Machine-learning estimates, not calculations

film of Pd(001) on B-terminated aluminium diboride-structured TaB<sub>2</sub>(0001)
functional: ML-predicted r²SCAN+rVV10
remark: this method has passed no lab check, and failed one on pairs that react
ideal work of separation (W<sub>sep</sub>): 4.03 J m-2

W<sub>2</sub>C(010) [Pbcn] grown on Ru(10-11) [P6<sub>3</sub>/mmc]
functional: ML-predicted r²SCAN+rVV10
separation work: 5.55 J m-2

Pm-3m TbHg(100) on R-3m CuCrO2(1-102)
functional: ML-predicted r²SCAN+rVV10
remark: this method failed a lab check: work of separation
separation work: 2.45 J m-2

GaGeTe(0001) [R-3m] grown on Bi<sub>2</sub>Se<sub>3</sub>(0001) [R-3m]
functional: ML-predicted r²SCAN+rVV10
separation work: 0.3 J m-2

P63/mmc Cd(10-10) on R-3m PtTe(0001)
functional: ML-predicted r²SCAN+rVV10
separation work: 0.75 J m-2

Nb<sub>3</sub>Sn(110) [Pm-3n] grown on InNbO<sub>4</sub>(110) [P2/c]
functional: ML-predicted r²SCAN+rVV10
remark: this method failed a lab check: work of separation
separation work: 2.9 J m-2

YSe(100) [Fm-3m] grown on Pd<sub>20</sub>Te<sub>7</sub>(01-12) [R-3]
functional: ML-predicted r²SCAN+rVV10
separation work: 2.2 J m-2

Fd-3m LaPt2(100) on P63/mmc Pt2Si3(10-10)
functional: ML-predicted r²SCAN+rVV10
separation work: 2.73 J m-2

KLaO<sub>2</sub>(0001) [R-3m] grown on Ag<sub>3</sub>AsS<sub>4</sub>(010) [Pmn2<sub>1</sub>]
functional: ML-predicted r²SCAN+rVV10
separation work: 0.29 J m-2

film of NiAl(110) on calcite-structured CaCO<sub>3</sub>(10−14)
functional: ML-predicted r²SCAN+rVV10
remark: this method failed a lab check: a work of adhesion's change between two substrates
ideal work of separation (W<sub>sep</sub>): 0.64 J m-2

Fm-3m K2S(111) on P63mc AlN(10-10)
functional: ML-predicted r²SCAN+rVV10
separation work: 0.68 J m-2

P42/mnm IrO2(110) on I41/a BaAu2O4(101)
functional: ML-predicted r²SCAN+rVV10
remark: this method failed a lab check: work of separation
separation work: 1.56 J m-2